Zr4In6Rh2Au3 (P-4)
functional: ML-r²SCAN
remark: without LO-TO splitting
highest Γ-point phonon frequency: 203 1/cm

La6ScAl2Bi3S18 (P21/c)
functional: ML-r²SCAN
remark: without LO-TO splitting
highest Γ-point phonon frequency: 470 1/cm

ZnMnF4 (P21/c)
functional: ML-r2SCAN+U
remark: without LO-TO splitting
highest Γ-point phonon frequency: 488 1/cm

PuCl3 (R-3m)
functional: ML-r2SCAN+rVV10
remark: without LO-TO splitting
highest Γ-point phonon frequency: 257 1/cm

MnGe2Se6 (P42/mnm)
functional: ML-r2SCAN+U
remark: without LO-TO splitting
highest Γ-point phonon frequency: 297 1/cm

YbPuSi2O7 (C2)
functional: ML-r2SCAN+U
remark: without LO-TO splitting
highest Γ-point phonon frequency: 999 1/cm

NaBeBO3 (P-1)
functional: ML-r²SCAN
remark: without LO-TO splitting
highest Γ-point phonon frequency: 1403 1/cm

CdFe2Te4 (I-42m)
functional: ML-r²SCAN
remark: without LO-TO splitting
highest Γ-point phonon frequency: 223 1/cm

Cs3La2Br9 (R-3c)
functional: ML-r2SCAN+rVV10
remark: without LO-TO splitting
highest Γ-point phonon frequency: 188 1/cm

HfSnSi4O12 (C2/c)
functional: ML-r²SCAN
remark: without LO-TO splitting
highest Γ-point phonon frequency: 1169 1/cm

SrFeAsO5 (Pbam)
functional: ML-r²SCAN
remark: without LO-TO splitting
highest Γ-point phonon frequency: 817 1/cm

TlTiVF6 (Imma)
functional: ML-r2SCAN+U
remark: without LO-TO splitting
highest Γ-point phonon frequency: 548 1/cm

RaCa2Mg2CdSn3O12 (I-42m)
functional: ML-r²SCAN
remark: without LO-TO splitting
highest Γ-point phonon frequency: 702 1/cm

YAlPI3O16 (P63/m)
functional: ML-r²SCAN
remark: without LO-TO splitting
highest Γ-point phonon frequency: 1056 1/cm

KRa3NaCd4Ga12O26 (P-31m)
functional: ML-r2SCANh
remark: without LO-TO splitting
highest Γ-point phonon frequency: 784 1/cm

CsUOsO6 (I-4m2)
functional: ML-PBEsol+U
remark: without LO-TO splitting
highest Γ-point phonon frequency: 825 1/cm